magnesium zinc mercury selenide (Mg3Zn2HgSe6) (space group C2/m) by ML-r2SCAN shifted to the HSE06 gap -> index of refraction for c-polarized light (589 nm) 2.92